This document contains no calculations or measurements, only machine-learned estimates of what each named method would give. Some random noise has been added.

For the 1NN complex of Ni at a site normally held by Ge with Pt substituting for Ge in SiGe (F-43m), ML-estimated HSE06 gives the association energy (energy released on pairing, with all species neutral) as 0.42 eV.
At the ML-estimated HSE06 level, the defect-defect binding energy for Zr on the W sublattice as a nearest neighbour of one Ti atom in an interstitial position in bulk 2H-WS2 (remark: all defects neutral) is 1.67 eV.
For O on the As sublattice and substitutional Ba on the Al site on neighbouring sites in zinc-blende AlAs (remark: all defects neutral), we find the ML-estimated HSE06 defect-pair binding energy to be about 3.42 eV.
The binding energy (separated minus paired, all defects neutral) that ML-estimated HSE06 assigns to the nearest-neighbour configuration of one La atom in place of a host Zn atom and Cl at a site normally held by Se in ZnSe (F-43m) is 0.3 eV.
